## Pd1 Zn1 Zr4 [#97]
ML-r2SCAN results
energy of the lowest plasmon mode: 15.6 eV

## Ca2 Ge4 Pt1 Y1 [#38]
ML-r2SCAN results
energy of the lowest plasmon mode: 14.7 eV

## Ba1 Co2 Ru2 Sr1 [#99]
ML-r2SCAN results
energy of the lowest plasmon mode: 9.0 eV

## YCu4Pd3Au10 [P6/mmm]
ML-r2SCAN results
energy of the lowest plasmon mode: 13.5 eV

## Ca3MgZn7FeIr2 [P-3m1]
ML-r2SCAN results
energy of the lowest plasmon mode: 12.4 eV

## La1 Sn2 V1 [#123]
ML-r2SCAN results
energy of the lowest plasmon mode: 13.7 eV

## Cu1 Ru2 Y1 [#123]
ML-r2SCAN results
energy of the lowest plasmon mode: 11.5 eV

## RhPdZnSn [F-43m]
ML-r2SCAN results
energy of the lowest plasmon mode: 14.9 eV

## SrRh2Sn3 [Cmcm]
ML-r2SCAN results
energy of the lowest plasmon mode: 13.3 eV

## V6MgGe [Pm-3]
ML-r2SCAN results
energy of the lowest plasmon mode: 18.9 eV

## Bi1 Ge2 P3 Sr2 V6 [#215]
ML-r2SCAN results
energy of the lowest plasmon mode: 16.3 eV

## Al3 C4 Ta1 [#139]
ML-r2SCAN results
energy of the lowest plasmon mode: 16.2 eV